NaCa₁₀P₆O₂F₅ in P1, No. 1 by ML-r2SCAN meta-GGA → mh 1.33 mₑ
SbNO in P2₁/c, No. 14 by ML-r²SCAN+rVV10 → mh 1.22 mₑ
Na3TbMo2Te6 in C2/m by ML-r²SCAN+U → mh 1.13 mₑ
Sr₈P₅H in I4̄, No. 82 by ML-r²SCAN+rVV10 → mh 1.25 mₑ
ZnAl26As26Te in F-43m by ML-r2SCAN meta-GGA → mh 0.64 mₑ
MgSn₂B₂O₈ in P1̄, No. 2 by ML-r²SCAN+rVV10 → mh 4.1 mₑ
MgIn4WCl2O12 in P-1 by ML-r2SCAN meta-GGA → mh 6.3 mₑ
K₂AgTaSe₄ in Fddd, No. 70 by ML-r²SCAN+rVV10 → mh 1.36 mₑ
PbF4 in I4/mmm by an ML model of a calculation of effective masses (r²SCAN on HSE06's structure, without spin-orbit coupling) → avg. mh* 4.6 mₑ
TaNb₃AlWI₉O₁₀ in P1̄, No. 2 by ML-r²SCAN+rVV10 → mh 1.02 mₑ
YAsTe in Pnma, No. 62 by ML-r²SCAN+rVV10 → mh 0.39 mₑ
CsRbZnBr₄ in P2₁/m, No. 11 by ML-r²SCAN+rVV10 → mh 1.35 mₑ
C₃₂H₃₀N₄O₄ in P1̄, No. 2 by ML-r²SCAN+rVV10 → mh 9.4 mₑ
Sr₆As₂PN in P2₁/c, No. 14 by ML-r²SCAN+rVV10 → mh 1.81 mₑ
GaSBr in P2₁/c, No. 14 by ML-r2SCAN meta-GGA → mh 2.79 mₑ
SbCrCl6 in C2 by ML-r²SCAN+U+rVV10 → mh 3.4 mₑ
Ni₂Cr₂Ti₂O₉ in P3̄c1, No. 165 by ML-r²SCAN+U → mh 8.9 mₑ
C4H11NO3S in P21/c by ML-r²SCAN+rVV10 → mh 13.5 mₑ
BaAgAuGeS₄ in C2, No. 5 by ML-HSE06 hybrid DFT → mh 0.45 mₑ
HfTi7V7Se23 in P21/c by ML-r2SCAN meta-GGA → mh 3.7 mₑ
AgNbF₆ in R3̄m, No. 166 by ML-r2SCAN meta-GGA → mh 9.7 mₑ
MnKO3 in P21/m by ML-r²SCAN+U → mh 6.0 mₑ
Ba₂Fe₂SiP₂N₈ in Pmn2₁, No. 31 by ML-r²SCAN+rVV10, without spin-orbit coupling, averaged at 300 K, over all directions → avg. mh* 3.3 mₑ
SrPb3S4 in Cmmm by ML-r²SCAN+rVV10 → mh 0.191 mₑ
Ca₄MnO₆ in R3̄c, No. 167 by ML-r2SCAN meta-GGA → mh 4.1 mₑ
Cs₈ThTi₃Ni₈O₁₆ in C2/m, No. 12 by ML-r2SCAN meta-GGA → mh 10.1 mₑ
La₂Bi₂O₇ in P2₁, No. 4 by ML-r2SCAN meta-GGA → mh 5.3 mₑ
Na2(HPO3F)2·5H2O in C2/c by ML-r²SCAN+rVV10 → mh 22.6 mₑ
AgScHfO₄ in Pmc2₁, No. 26 by ML-r2SCAN meta-GGA → mh 2.91 mₑ
Ba8RaCa3W4O24 in P-1 by ML-r2SCAN meta-GGA → mh 5.7 mₑ
Mn₂(CO₃)₃ (manganese(III) carbonate) in P1̄, No. 2 by ML-r²SCAN+U → mh 6.1 mₑ
CsLaCdBr₆ in P3̄1c, No. 163 by ML-r²SCAN+rVV10 → mh 11.1 mₑ